These calculated values have been blurred a little, so none is exact

α-quartz SiO2, C_O-Na_i complex
functional: approximate HSE06
remark: C_O–Na_i(+2) may not be converged; C_O–Na_i(+1) is lower with its parts further apart
transition level above valence band (+2/+1): 1.4 eV